Estimated by a model fitted to DFT

I4/mmm Hf3Te2(001) on I-42d CaGeN2(100) by estimated r²SCAN+rVV10 (remark: this method failed a lab check: work of separation) → work of separation W_sep 0.5 J m⁻²
hexagonal TaB2 (0001)/cubic PrHg (100) interface by estimated r²SCAN+rVV10 → work of separation W_sep 3.7 J m⁻²